This document contains no calculations or measurements, only machine-learned estimates of what each named method would give. Some random noise has been added.

We consider interstitial H next to interstitial H in zinc-blende SiGe (F-43m, an ordered alloy), for which the surrogate HSE06 hybrid DFT binding energy of the complex (neutral pair from neutral constituents, positive means attraction) is 2.2 eV.
Note that the surrogate r2SCAN meta-GGA interfacial segregation energy (energy at the preferred interface site, taking the semiconductor interior as zero) for a single antimony atom replacing Si located at the Si(111)/TiB2 (AlB2 type) boundary (remark: an idealized interface) is about -0.8 eV.
The value we adopt for the surrogate HSE06 hybrid DFT E_bind (neutral defects, positive = bound) of a nearest-neighbor Tiᵢ–As(O) pair in m-hafnium dioxide is 3.8 eV.
As for H on Se's site next to interstitial C in 2H-WSe2 (P63/mmc), the Eb for neutral pair from neutral constituents (positive = bound) with surrogate HSE06 hybrid DFT comes out at about 3.0 eV.
If surrogate HSE06 hybrid DFT is used for the vacancy-centred Al3SV cluster in silicon-I (remark: all defects neutral), the resulting overall binding energy is 6.44 eV.
Result for C_i–Ca_Ge in diamond-cubic Ge, surrogate HSE06 hybrid DFT level, binding energy (positive if they attract) (between neutral defects): 2.4 eV.
Density functional theory with surrogate r2SCAN meta-GGA puts the impurity-modified work of separation for an interface holding 9.4e14 carbon atoms per square centimetre between Ag(111) and W2C(101) (remark: not checked against measurements) at 0.8 J/m².
Estimated pair binding energy for neutral pair from neutral constituents (energy released on pairing) for a missing O atom complexed with a Ta interstitial in C-type Sc₂O₃ (surrogate HSE06 hybrid DFT): 1.7 eV.
Based on surrogate HSE06 hybrid DFT, the binding energy (positive if they attract) (between neutral defects) for Mg on Ge's site next to Na on Ge's site in diamond-cubic Ge (Fd-3m) is estimated at 2.0 eV.
Surrogate r2SCAN meta-GGA best-site segregation energy (interface minus semiconductor interior) for interstitial zirconium at the interface of V3Sn on Si(110) (remark: an idealized interface): about -2.7 eV.
In surrogate HSE06 hybrid DFT, the pair binding energy for neutral pair from neutral constituents (positive if bound) associated with Ag on Si's site next to interstitial Al in zinc-blende SiGe (F-43m, an ordered alloy) is 3.4 eV.
The interface segregation energy for a single indium atom replacing Si at the buried interface of Ru2Si (Co2Si type)-covered SiGe(110) (remark: an idealized interface), according to surrogate r2SCAN meta-GGA, is -1.25 eV.
The surrogate r2SCAN meta-GGA value of the dopant segregation energy (best interface site relative to the semiconductor interior, negative if the interface is preferred) for a single vanadium interstitial at the interface of Ag (fcc) on Ge(110) (remark: an idealized interface) is -2.01 eV.
The surrogate r2SCAN meta-GGA data give the relaxed separation work for Cd(0001) bonded to B-terminated Ta2B(001) with 7.0 oxygen atoms per square nanometre in between (remark: not checked against measurements) as 0.4 J/m².
